Output of a DFT surrogate for real and hypothetical materials.

Bi1 O3 Rh1 (Pnma), (301) facet; ML-r2SCAN; ionization energy: 4.66 eV